Estimated by a model fitted to DFT

estimated r2SCAN+rVV10 run on AgInS2(110) [I-42d] with a Bi2S3(100) [Pnma] overlayer finished: interface separation energy = 0.41 J m⁻²
estimated r2SCAN+rVV10 run on SmSI(0001) [R-3m] with a Mo2C(010) [Pbcn] overlayer (remark: this method failed a lab check: work of separation) finished: interface separation energy = 0.89 J m⁻²
estimated r2SCAN+rVV10 run on Sr3Ti2O7(001) [I4/mmm] with a FeAl3Si2(001) [Pbcn] overlayer (remark: this method failed a lab check: work of separation) finished: interface separation energy = 1.49 J m⁻²
estimated r2SCAN+rVV10 run on BaS3(001) [P-42_1m] with a LaS(100) [Fm-3m] overlayer (remark: this method failed a lab check: work of separation) finished: interface separation energy = 1.83 J m⁻²
estimated r2SCAN+rVV10 run on Cu3Au(111)/B-terminated CuAl2-type Mo2B(001) interface (remark: this method has passed no lab check, and failed one on pairs that react) finished: work of interfacial separation per unit area = 3.23 J m⁻²
estimated r2SCAN+rVV10 run on Nb2AlC(0001) [P6_3/mmc] with a Pt3Te4(0001) [R-3m] overlayer finished: interface separation energy = 2.56 J m⁻²
estimated r2SCAN+rVV10 run on TiRe(110) [Pm-3m] with a ZrN(100) [Fm-3m] overlayer finished: interface separation energy = 3.44 J m⁻²
estimated r2SCAN+rVV10 run on Ta4N5(001) [I4/m] with a LaSb(100) [Fm-3m] overlayer finished: interface separation energy = 1.69 J m⁻²
estimated r2SCAN+rVV10 run on MgGeAs2(110) [I-42d] with a WC(10-10) [P-6m2] overlayer (remark: this method failed a lab check: work of separation) finished: interface separation energy = 1.64 J m⁻²
estimated r2SCAN+rVV10 run on Ag2SeO4(001) [Fddd] with a CaNb2O4(010) [Pbcm] overlayer finished: interface separation energy = 1.38 J m⁻²
estimated r2SCAN+rVV10 run on CuGaSe2(110) [I-42d] with a VFeSb(110) [F-43m] overlayer finished: interface separation energy = 2.06 J m⁻²
estimated r2SCAN+rVV10 run on RbLaO2(10-14) [R-3m] with a Rb2Se3(010) [Cmc2_1] overlayer finished: interface separation energy = 0.5 J m⁻²
estimated r2SCAN+rVV10 run on Pm-3m TiIr3(100) on Cmcm CaAg(001) finished: interface separation energy = 3.19 J m⁻²
estimated r2SCAN+rVV10 run on WSi2(110) [I4/mmm] with a TaN(100) [Fm-3m] overlayer finished: interface separation energy = 3.19 J m⁻²
estimated r2SCAN+rVV10 run on Ir(001)/TaN-terminated ε-Fe2N-type Ta2N(−12−11) interface (remark: this method has passed no lab check, and failed one on pairs that react) finished: work of interfacial separation per unit area = 6.02 J m⁻²
estimated r2SCAN+rVV10 run on Ga2Te5(100) [I4/m] with a Mo(110) [Im-3m] overlayer (remark: this method failed a lab check: work of separation) finished: interface separation energy = 2.47 J m⁻²
estimated r2SCAN+rVV10 run on AlP(111)B [F-43m] with a Ba2NF(0001) [R-3m] overlayer finished: interface separation energy = 1.57 J m⁻²
estimated r2SCAN+rVV10 run on Nb(110) [Im-3m] with a Ni2Si(101) [Pnma] overlayer finished: interface separation energy = 4.55 J m⁻²
estimated r2SCAN+rVV10 run on BAs(110) [F-43m] with a V6Si5(110) [Ibam] overlayer (remark: this method failed a lab check: work of separation) finished: interface separation energy = 2.25 J m⁻²
estimated r2SCAN+rVV10 run on LuNbO4(110) [C2/c] with a PtIn2(110) [Fm-3m] overlayer (remark: this method failed a lab check: work of separation) finished: interface separation energy = 0.83 J m⁻²
estimated r2SCAN+rVV10 run on Pmmn Cu3Sn(021) on Pnma Cr3C2(100) finished: interface separation energy = 3.15 J m⁻²
estimated r2SCAN+rVV10 run on BaZnO2(10-10) [P3_121] with a Bi(0001) [R-3m] overlayer (remark: this method failed a lab check: work of separation) finished: interface separation energy = 0.47 J m⁻²
estimated r2SCAN+rVV10 run on TaB2(10-11) [P6/mmm] with a MgB2(10-11) [P6/mmm] overlayer finished: interface separation energy = 4.42 J m⁻²
estimated r2SCAN+rVV10 run on BaZrO3(100) [Pm-3m] with a SrZrO3(100) [Pm-3m] overlayer finished: interface separation energy = 2.77 J m⁻²